Machine-learning estimates, not calculations

α-Al2O3 [R-3c], P on O's site next to interstitial O by estimated HSE06 -> binding energy E_b ((P_O-O_i) (q = +5) from P_O (q = +4) + O_i (q = +1), isolated defects minus complex) 2.84 eV
monoclinic Ga2O3, Mg_Ga-Ca_Ga complex by estimated HSE06 -> binding energy E_b ((Ca_Ga-Mg_Ga) (q = -2) from Ca_Ga (q = -1) + Mg_Ga (q = -1), isolated defects minus complex) -0.47 eV
4H-SiC [P63mc, #186], O_i-Mn_i complex by ML-estimated HSE06 (remark: shallow levels aren't counted) -> (0/−) level's depth below the conduction band minimum 0.73 eV
monoclinic HfO2 [P21/c], Cd on Hf's site next to interstitial Cr by surrogate HSE06 -> binding energy E_b ((Cd_Hf-Cr_i) (q = +1) from Cd_Hf (q = -2) + Cr_i (q = +3), isolated defects minus complex) 2.27 eV
CdTe [F-43m], Zr migration by the interstitial mechanism, zinc-blende, charge +3 by ML-HSE06 -> migration barrier 1.33 eV
zincblende GaAs [F-43m, #216], Se_As-Re_Ga complex by ML-predicted HSE06 (remark: shallow levels aren't counted) -> (+/0) level relative to the valence band maximum 0.89 eV
ZnS [F-43m], N migration by the vacancy mechanism, zinc-blende, on S's site, paired with a vacancy of S, charge +3 by estimated r²SCAN -> migration barrier 1.68 eV
monoclinic ZrO2 [P21/c, #14], N_i-N_O complex by ML-estimated HSE06 (remark: shallow levels aren't counted) -> (2−/3−) level relative to the valence band maximum 3.92 eV
zincblende ZnSe [F-43m, #216], W_Zn-La_Zn complex by estimated HSE06 -> binding energy E_b ((La_Zn-W_Zn) (q = 0) from La_Zn (q = +1) + W_Zn (q = -1), isolated defects minus complex) 0.48 eV
tetragonal TiO2 [I41/amd, #141], migration of the Mo interstitial, anatase, q=+6 by ML-estimated HSE06 -> migration barrier 2.42 eV
wurtzite GaN [P63mc, #186], V_N-Lu_Ga complex by ML-predicted HSE06 -> binding energy E_b (neutral pair from neutral constituents, isolated defects minus complex) 0.78 eV
cubic Si [Fd-3m, #227], migration of the Au interstitial, diamond-cubic, q=-1 by estimated r²SCAN -> migration barrier 0.5 eV
cubic diamond (C), O_i-Br_C complex by ML-predicted HSE06 -> binding energy E_b ((Br_C-O_i) (q = +1) from Br_C (q = +1) + O_i (q = 0), isolated defects minus complex) 2.83 eV
cubic Y2O3 [Ia-3, #206], Y-vacancy-assisted migration of Y-site Cd, bixbyite, q=-4 by surrogate r²SCAN -> migration barrier 2.42 eV
HfZrO4 [Pc], Sc on Hf's site next to a vacancy of Hf, an ordered alloy by estimated HSE06 (remark: shallow levels aren't counted) -> (0/−) level relative to the valence band maximum 1.14 eV
ceria (CeO2) [Fm-3m], Sc on Ce's site next to Si on Ce's site by ML-predicted HSE06 -> binding energy E_b (E_F at midgap, isolated defects minus complex) 0.35 eV
rutile SnO2, Si_Sn-N_O complex by surrogate HSE06 (remark: shallow levels aren't counted) -> (4+/3+) level's depth below the conduction band minimum 2.02 eV
hexagonal Si3N4 [P63/m, #176], migration of the Ta interstitial, β-phase, q=+1 by surrogate HSE06 -> migration barrier 1.04 eV
w-AlN, Co_i-Te_N complex by estimated HSE06 -> binding energy E_b ((Te_N-Co_i) (q = +3) from Te_N (q = +1) + Co_i (q = +2), isolated defects minus complex) -0.89 eV
bixbyite In2O3 [Ia-3], Mo on In's site next to interstitial vanadium (V, which isn't a vacancy) by surrogate HSE06 (remark: shallow levels aren't counted) -> (2+/+) level relative to the valence band maximum 2.29 eV
zincblende Si0.5Ge0.5, Mn_i-Fe_i complex, ordered arrangement of the alloy atoms by estimated HSE06 -> binding energy E_b ((Fe_i-Mn_i) (q = +2) from Fe_i (q = +1) + Mn_i (q = +1), isolated defects minus complex) 0.24 eV
zincblende ZnTe, F_i-As_Te complex by ML-estimated HSE06 -> binding energy E_b (E_F at the CBM, isolated defects minus complex) -0.27 eV
alpha-quartz SiO2 [P3221, #154], Cu_i-B_Si complex by ML-HSE06 -> binding energy E_b ((B_Si-Cu_i) (q = +1) from B_Si (q = 0) + Cu_i (q = +1), isolated defects minus complex) 2.52 eV
rhombohedral AlLaO3, Mo_Al-Mg_Al complex by ML-predicted HSE06 (remark: shallow levels aren't counted) -> (0/−) level relative to the valence band maximum 4.15 eV
molybdenite (MoS2) [P63/mmc, #194], Cl_S-As_S complex by ML-HSE06 -> binding energy E_b (E_F at the CBM, isolated defects minus complex) 0.06 eV
InGaZnO4 [P2/m], Sb on Zn's site next to a vacancy of In, an ordered alloy by ML-HSE06 (remark: shallow levels aren't counted) -> (+/0) level's depth below the conduction band minimum 2.18 eV
2H-WSe2, F_Se-Cl_Se complex by ML-HSE06 -> binding energy E_b ((Cl_Se-F_Se) (q = +1) from Cl_Se (q = +1) + F_Se (q = 0), isolated defects minus complex) 0.34 eV
2H-WS2 [P63/mmc, #194], vanadium in an interstitial position complexed with Mn in an interstitial position by estimated HSE06 (remark: shallow levels aren't counted) -> (+/0) level relative to the valence band maximum 1.1 eV